Estimates for ideal, clean interfaces

Formula & Theory & Remark & Result \\
\hline
Pm-3m YbIn(111) on P63/mmc Ti(0001) & ML-estimated r2SCAN+rVV10 & - & work of separation per unit area 2.8 J/m2 \\
Ag3Sn(001)/TiS2(0001) & ML-estimated r2SCAN+rVV10 & this method failed a lab check: work of separation & work of separation per unit area 0.8 J/m2 \\
Fm-3m PtSn2(111) on P213 PtAl(111) & ML-estimated r2SCAN+rVV10 & - & work of separation per unit area 2.2 J/m2 \\
HfN(100)/ZnGeAs2(110) & ML-estimated r2SCAN+rVV10 & this method failed a lab check: work of separation & work of separation per unit area 1.8 J/m2 \\
Nb(110)/V3S(110) & ML-estimated r2SCAN+rVV10 & - & work of separation per unit area 3.9 J/m2 \\
P4/mmm FePt(101) on Fm-3m La(111) & ML-estimated r2SCAN+rVV10 & - & work of separation per unit area 3.5 J/m2 \\
HgIn(01-12)/PtGe2(010) & ML-estimated r2SCAN+rVV10 & - & work of separation per unit area 1.5 J/m2 \\
TaIr3(100)/NbPd3(001) & ML-estimated r2SCAN+rVV10 & - & work of separation per unit area 7 J/m2 \\
cubic GaN(100)/NaCl(100) & ML-estimated r2SCAN+rVV10 & - & work of separation per unit area 0.5 J/m2 \\
Pnma Ir3Si4(100) on I41/a CaZnF4(001) & ML-estimated r2SCAN+rVV10 & this method failed a lab check: work of separation & work of separation per unit area 1.1 J/m2 \\
P-3m1 BaMg2Bi2(10-11) on F-43m ZnSe(110) & ML-estimated r2SCAN+rVV10 & - & work of separation per unit area 0.5 J/m2 \\
PtGe(001)/PdF4(110) & ML-estimated r2SCAN+rVV10 & this method failed a lab check: work of separation & work of separation per unit area 2.8 J/m2 \\
TiAlN2(110) [rock salt (100)]/KAuO2(010) & ML-estimated r2SCAN+rVV10 & this method failed a lab check: work of separation & work of separation per unit area 0.2 J/m2 \\
Immm V3B4(110) on Fm-3m NaI(100) & ML-estimated r2SCAN+rVV10 & this method failed a lab check: work of separation & work of separation per unit area 0.5 J/m2 \\
TaON(100)/CuBS2(101) & ML-estimated r2SCAN+rVV10 & - & work of separation per unit area 0.8 J/m2 \\
Fe(110) coating on V-terminated VB2(0001) & ML-estimated r2SCAN+rVV10 & this method has passed no lab check, and failed one on pairs that react & interface separation energy 5.6 J/m2 \\